Estimated by a model fitted to DFT

Formula, Space group, Case, Theory, Result
monoclinic hafnia, -, complex formed by sulfur at the oxygen position and an interstitial vanadium atom, ML-HSE06, complex binding energy for neutral pair from neutral constituents (positive = bound) 0.5 eV
4H-SiC, P63mc, Be on C's site next to N on C's site, surrogate HSE06, complex binding energy for Be_C⁻ + N_C⁺ -> (Be_C–N_C)⁰ (positive = bound) 0.8 eV